## Cr$_3$Ge$_{18}$Nb$_3$Hg$_5$Cd (Cmm2), (001) surface plane
ML-RPBE results
O adsorption energy (RPBE): 1.4 eV

## Zn$_2$ScU (P2$_1$/m), (120) surface plane
ML-RPBE results
N adsorption energy (RPBE): -2.1 eV

## Al5Se4 (I4/m), (110) surface
an ML model of the study of adsorption in HSE06+D4 (starting from r²SCAN's structures) results
HSE06-D4 E$_{ad}$ of H: -0.2 eV

## Ga$_4$Ca$_3$Ge$_2$ (C2/m), (100) surface plane
ML-RPBE results
ΔE$_{ads}$(CH$_3$) at the RPBE level: 0.4 eV

## Ir$_6$Ag$_6$Fe$_{15}$Al$_{10}$ (P6$_3$/mmc), (20$\bar{2}$3) surface plane
ML-RPBE results
O adsorption energy (RPBE): -0.8 eV

## Zn$_4$AuNi$_5$ (P4/mmm), (102) surface plane
ML-RPBE results
H adsorption energy (RPBE): -0.5 eV

## Ta$_3$Mg (Fm$\bar{3}$m), (110) surface plane
ML-RPBE results
C adsorption energy (RPBE): 0.6 eV

## Nb$_2$Si$_{17}$ (R$\bar{3}$m), (0001) surface plane
ML-r2SCAN meta-GGA results
E$_{ads}$(S) from r2SCAN: -1.2 eV

## Ru$_2$Sr$_2$O$_7$ (Fd$\bar{3}$m), (111) surface plane
ML-RPBE results
O adsorption energy (RPBE): 2.0 eV

## La$_2$SbS$_5$ (P$\bar{1}$), (12$\bar{1}$) surface plane
ML-r2SCAN meta-GGA results
E$_{ads}$(S) from r2SCAN: 0.0 eV

## Ir$_2$CaB$_2$C (I4/mmm), (112) surface plane
ML-RPBE results
H adsorption energy (RPBE): -0.8 eV

## Zn$_9$AgMn$_2$ (P4/mmm), (113) surface plane
ML-RPBE results
ΔE$_{ads}$(CO) at the RPBE level: -0.7 eV

## GaNbW (P6$_3$/mmc), (10$\bar{1}$0) surface plane
ML-RPBE results
H adsorption energy (RPBE): -0.8 eV

## Sr2PdRhN2 (Pmmm), (112) surface
an ML model of the study of adsorption in HSE06+D4 (starting from r²SCAN's structures) results
HSE06-D4 E$_{ad}$ of N: 0.3 eV

## CoNiKSe$_2$ (I$\bar{4}$m2), (116) surface plane
an ML model of the study of adsorption in HSE06 (starting from r²SCAN's structures) results
ΔE_S* (HSE06): -0.2 eV

## AlInTe$_3$ (I2$_1$3), (110) surface plane
an ML model of the study of adsorption in HSE06 (starting from r²SCAN+rVV10's structures) results
adsorption energy E$_{ads}$ of NH$_3$ calculated with the HSE06 hybrid functional: -1.1 eV